ML-r²SCAN+rVV10 gives Zn (0001) in contact with berlinite-structured AlPO₄ (101̄2) (remark: this method failed a lab check) a work of separation of 0.29 J/m².

ML-r²SCAN+rVV10 gives La (111) in contact with sinoite-structured Si₂N₂O (010) (remark: this method failed a lab check) a work of separation of 2.84 J/m².